Q: What does ML-r2SCAN give for HfH2O (R3m)?
A: The highest LO phonon frequency at Γ is 1734 cm^-1.

Q: What does ML-r2SCAN shifted to the HSE06 gap give for Ga2CrS4 (P-1)?
A: The refractive index n (λ = 589 nm) is 2.67.